Estimates, from a fitted model

GaSn2 — ML-estimated tensile modulus: 45.4 GPa
Here, Ti4PC4N has an ML-estimated tensile modulus of 264 gigapascals.